| Crystal | Functional | Ev(CaO) - Ev(CdSe) [eV] |
|---|---|---|
| CaO(100)/hexagonal CdSe(10-10) stack | ML-r2SCAN+rVV10 with HSE06 band edges | -0.84 |